Estimated by a model fitted to DFT

Compound  Theory  Remark  W_sep [J/m²]
Fm-3m LaS(100) on F-43m BeS(100)  ML-estimated r2SCAN+rVV10  this method failed a lab check: work of separation  1.29
HfW₂(100)/cubic gallium nitride (110) stack  ML-estimated r2SCAN+rVV10  this method failed a lab check: work of separation  3.42
trinickel silicide (111)/Ta₂Ni(110) stack  ML-estimated r2SCAN+rVV10  -  5.4
P63/mmc AlTi4N3(0001) on P42/nmc ZrO2(100)  ML-estimated r2SCAN+rVV10  this method failed a lab check: work of separation  2.54
P63/mmc Co(0001) on P-3m1 ZrS2(0001)  ML-estimated r2SCAN+rVV10  this method failed a lab check: work of separation  1.27
YbIn(110)/Cu₃Au(111) stack  ML-estimated r2SCAN+rVV10  -  2.61
NbRh₃(110)/cadmium(0001) stack  ML-estimated r2SCAN+rVV10  -  2.93
V₃B₄(110)/ZrRu(100) stack  ML-estimated r2SCAN+rVV10  -  4.51
iron platinum (101)/zirconium monosilicide (010) stack  ML-estimated r2SCAN+rVV10  -  3.47
R-3m Sb(01-15) on P-6m2 GaSe(0001)  ML-estimated r2SCAN+rVV10  this method failed a lab check: work of separation  0.18
silicon disulfide (010)/cubic zinc sulfide (110) stack  ML-estimated r2SCAN+rVV10  -  0.18
R-3c Zr3O(10-11) on Pnma LaScO3(100)  ML-estimated r2SCAN+rVV10  this method failed a lab check: work of separation  1.81
vanadium disilicide (0001) with a platinum(111) overlayer  ML-estimated r2SCAN+rVV10  this method has passed no lab check, and failed one on pairs that react  4.76
Nb₅Se₄(100)/Mn₅Ge₃(101̄0) stack  ML-estimated r2SCAN+rVV10  -  1.11
zirconium(101̄1)/osmium diantimonide (010) stack  ML-estimated r2SCAN+rVV10  this method failed a lab check: work of separation  3.61
pentatungsten trisilicide (110)/pentaniobium trisilicide (110) stack  ML-estimated r2SCAN+rVV10  -  5.77